Machine-learning estimates, not calculations

Formula	Functional	Remark	Work per unit area to separate the interface into two free surfaces [J/m²]
Pm-3n Nb3Te(111) on R-3m TlSbTe2(0001)	ML-predicted r²SCAN+rVV10	this method failed a lab check: work of separation	1.57
P213 PtAl(110) on C2/m Nb2Se(001)	ML-predicted r²SCAN+rVV10	-	1.64
CoSi<sub>2</sub> (110)/SrZnF<sub>4</sub> (001) stack	ML-predicted r²SCAN+rVV10	this method failed a lab check: work of separation	0.53
ThN (100)/ZnPtF<sub>6</sub> (01-12) stack	ML-predicted r²SCAN+rVV10	this method failed a lab check: work of separation	5.52